Surrogate-model predictions

zinc-blende gallium phosphide, Co_i-La_Ga complex by estimated HSE06 hybrid DFT (remark: shallow levels aren't counted) -> (1-/0) CTL above the VBM 2.16 eV
monoclinic zirconia [#14], C_O-Ba_Zr complex by ML-estimated HSE06 hybrid DFT -> binding energy of the complex for neutral pair from neutral constituents (positive means attraction) 4.71 eV
bixbyite indium oxide [#206], Hf_In-Fe_In complex by ML-predicted HSE06 hybrid DFT -> binding energy of the complex for (Fe_In-Hf_In)^0 from Fe_In^1- + Hf_In^1+ (positive means attraction) 0.5 eV
wurtzite gallium nitride, Li_i-F_i complex by ML-predicted HSE06 hybrid DFT (remark: shallow levels aren't counted) -> (0/2+) CTL above the VBM 0.28 eV
ordered In0.5Ga0.5As [#115], Mo_i diffusion, ordered zinc-blende, q = +1 by estimated r2SCAN meta-GGA -> migration barrier 0.67 eV
wurtzite aluminum nitride [#186], Sn_Al-Ge_Al complex by ML-predicted HSE06 hybrid DFT -> binding energy of the complex for EF = Ev + Eg/2 (positive means attraction) -0.55 eV
corundum (alumina), V_O-Be_Al complex by surrogate HSE06 hybrid DFT (remark: shallow levels aren't counted) -> (0/1+) CTL below the CBM 3.73 eV
hafnium oxide [#14], As_i diffusion, monoclinic, q = +1 by estimated r2SCAN meta-GGA -> migration barrier 2.72 eV
2H-MoS2 [P63/mmc], Cl on S's site next to I on S's site by ML-estimated HSE06 hybrid DFT -> binding energy of the complex for n-type limit, EF = Ec (positive means attraction) 0.1 eV
ordered Hf0.5Zr0.5O2 [#7], O_i-Ge_Zr complex, long-range-ordered alloy by ML-HSE06 hybrid DFT -> binding energy of the complex for (Ge_Zr-O_i)^0 from Ge_Zr^0 + O_i^0 (positive means attraction) 0.52 eV
tetragonal germanium dioxide, N_i-Cd_Ge complex by ML-predicted HSE06 hybrid DFT (remark: shallow levels aren't counted) -> (1-/0) CTL above the VBM 1.92 eV
α-SnO [P4/nmm], Sc on Sn's site next to interstitial Li by ML-HSE06 hybrid DFT -> binding energy of the complex for (Sc_Sn-Li_i)^0 from Sc_Sn^1- + Li_i^1+ (positive means attraction) 0.41 eV
rutile SnO2 [P42/mnm], Ca on Sn's site next to Si on Sn's site by surrogate HSE06 hybrid DFT (remark: shallow levels aren't counted) -> (0/1+) CTL below the CBM 2.23 eV
α-quartz silica, V_O-Se_O complex by ML-HSE06 hybrid DFT (remark: shallow levels aren't counted) -> (1-/0) CTL above the VBM 7.38 eV
lithium tantalate [#161], S_i diffusion, rhombohedral, q = +2 by ML-predicted HSE06 hybrid DFT -> migration barrier 1.26 eV
β-Ga2O3 [C2/m], N on O's site next to interstitial F by ML-predicted HSE06 hybrid DFT (remark: shallow levels aren't counted) -> (2-/1-) CTL above the VBM 2.93 eV
diamond cubic silicon [#227], Cu_i-Cr_i complex by ML-HSE06 hybrid DFT (remark: shallow levels aren't counted) -> (0/1+) CTL above the VBM 1.07 eV
cubic BAs [F-43m], W on B's site next to interstitial H by ML-HSE06 hybrid DFT -> binding energy of the complex for neutral pair from neutral constituents (positive means attraction) 1.82 eV
2H-tungsten diselenide, Ti_W-Cu_W complex by ML-estimated HSE06 hybrid DFT -> binding energy of the complex for (Cu_W-Ti_W)^2- from Cu_W^1- + Ti_W^1- (positive means attraction) 0.12 eV
HfSiO4 [I41/amd], Al on Hf's site next to La on Hf's site by surrogate HSE06 hybrid DFT -> binding energy of the complex for (Al_Hf-La_Hf)^0 from Al_Hf^0 + La_Hf^0 (positive means attraction) 1 eV
diamond (carbon), K_i-Fe_i complex by surrogate HSE06 hybrid DFT -> binding energy of the complex for (Fe_i-K_i)^2+ from Fe_i^1+ + K_i^1+ (positive means attraction) -0.6 eV
zinc telluride [#216], vacancy-mediated iron diffusion on the zinc sublattice, zinc-blende, q = 0 by ML-r2SCAN meta-GGA -> migration barrier 1.44 eV
cuprite (cuprous oxide), Fe_i-S_O complex by ML-estimated HSE06 hybrid DFT (remark: shallow levels aren't counted) -> (0/1+) CTL above the VBM 1.63 eV
wurtzite ZnO [P63mc], Ga on Zn's site next to interstitial Zn by ML-predicted HSE06 hybrid DFT -> binding energy of the complex for (Ga_Zn-Zn_i)^1+ from Ga_Zn^1+ + Zn_i^2+ + 2 e⁻ (positive means attraction) -0.55 eV
3C-silicon carbide [#216], S_C-P_Si complex by estimated HSE06 hybrid DFT (remark: shallow levels aren't counted) -> (2+/3+) CTL above the VBM 1.56 eV
cadmium telluride [#216], Br_i diffusion, zinc-blende, q = -1 by surrogate r2SCAN meta-GGA -> migration barrier 0.82 eV
disilicon dinitride oxide [#36], I_O-I_N complex by surrogate HSE06 hybrid DFT (remark: shallow levels aren't counted) -> (1+/3+) CTL above the VBM 2.84 eV
platinum [#225], vacancy-mediated zirconium diffusion on the platinum sublattice, fcc by ML-estimated r2SCAN meta-GGA -> migration barrier 1.57 eV
β-silicon nitride [#176], Ti_Si-S_N complex by surrogate HSE06 hybrid DFT -> binding energy of the complex for neutral pair from neutral constituents (positive means attraction) 2.29 eV
B3 aluminum arsenide, N_i-Fe_i complex by ML-HSE06 hybrid DFT -> binding energy of the complex for (Fe_i-N_i)^1- from Fe_i^0 + N_i^1- (positive means attraction) 0.58 eV
zinc-blende Si0.5Ge0.5, Li_i-P_Si complex, long-range-ordered alloy by ML-estimated HSE06 hybrid DFT -> binding energy of the complex for (P_Si-Li_i)^0 from P_Si^1+ + Li_i^1+ + 2 e⁻ (positive means attraction) 0.15 eV
hexagonal lanthanum oxide, Mn_i-C_La complex by ML-predicted HSE06 hybrid DFT (remark: shallow levels aren't counted) -> (6-/5-) CTL above the VBM 5.15 eV